Machine-learning estimates, not calculations

corundum (Al2O3), pair made of a fluorine interstitial and a sodium atom occupying an aluminum lattice site by ML-hybrid DFT (HSE06) (remark: shallow levels aren't counted) -> transition level above valence band (+1/0) 0.7 eV